Estimated by a model fitted to DFT

At the ML-DFT (r2SCAN) level, vacancy-mediated vanadium diffusion on the gold sublattice in fcc gold shows a migration barrier of 0.58 eV.
According to ML-estimated hybrid DFT (HSE06), the B_Hf–Na_i pair in zircon-type hafnium silicate has a pairing energy (B_Hf^{2-} + Na_i^{-} → (B_Hf–Na_i)^{3-}, > 0 is attractive) of 2.09 eV.
According to ML-estimated hybrid DFT (HSE06), the C_O–La_Be pair in bromellite (beryllium oxide) (remark: shallow levels aren't counted) has a (3+/4+) charge transition level above the VBM of 0.8 eV.
At the ML-hybrid DFT (HSE06) level, the Ge_C–Ge_Si pair in zincblende silicon carbide shows a pairing energy (Fermi level at the conduction band minimum, > 0 is attractive) of -0.13 eV.
According to surrogate hybrid DFT (HSE06), the Ag_Zr–N_i pair in monoclinic zirconia (P21/c, No. 14) has a pairing energy (Fermi level in the middle of the gap, > 0 is attractive) of 1.63 eV.
At the ML-hybrid DFT (HSE06) level, the I_O–N_i pair in anatase (titanium dioxide) (remark: shallow levels aren't counted) shows a (0/2+) charge transition level above the VBM of 2.3 eV.
At the ML-estimated hybrid DFT (HSE06) level, the Fe_Al–Nb_Al pair in α-alumina (remark: shallow levels aren't counted) shows a (0/+) charge transition level above the VBM of 4.1 eV.
At the ML-estimated hybrid DFT (HSE06) level, Si on N's site next to interstitial Mn in beta-Si3N4 (P63/m) (remark: shallow levels aren't counted) shows a (3+/4+) charge transition level above the VBM of 0.03 eV.
According to surrogate hybrid DFT (HSE06), the Be_La–Si_La pair in A-type lanthanum oxide (remark: shallow levels aren't counted) has a (3−/2−) charge transition level above the VBM of 5.01 eV.
According to ML-predicted hybrid DFT (HSE06), the P_Si–Se_O pair in zircon (ZrSiO4) (remark: shallow levels aren't counted) has a (2+/3+) charge transition level above the VBM of 0.81 eV.
According to ML-predicted hybrid DFT (HSE06), the P_Zr–Fe_i pair in ordered Hf0.5Zr0.5O2 (Pc, No. 7) (ordered alloy phase) has a pairing energy (Fermi level in the middle of the gap, > 0 is attractive) of 0.74 eV.
According to estimated hybrid DFT (HSE06), Cl on O's site next to interstitial Co in Cu2O (Pn-3m) has a pairing energy (Cl_O^{0} + Co_i^{+} → (Cl_O–Co_i)^{+}, > 0 is attractive) of 0.58 eV.
According to surrogate hybrid DFT (HSE06), C on Sn's site next to interstitial H in α-SnO (P4/nmm) has a pairing energy (Fermi level in the middle of the gap, > 0 is attractive) of 1.37 eV.
According to ML-hybrid DFT (HSE06), the B_Ge–Hf_Ge pair in alpha-germanium has a pairing energy (B_Ge^{-} + Hf_Ge^{0} → (B_Ge–Hf_Ge)^{-}, > 0 is attractive) of 0.26 eV.
At the estimated hybrid DFT (HSE06) level, the Fe_Ti–Li_i pair in tetragonal strontium titanate shows a pairing energy (Fe_Ti^{0} + Li_i^{+} → (Fe_Ti–Li_i)^{+}, > 0 is attractive) of 0.15 eV.
At the ML-predicted hybrid DFT (HSE06) level, the Si_Ge–Fe_i pair in tetragonal germanium dioxide shows a pairing energy (neutral defects, > 0 is attractive) of 0.14 eV.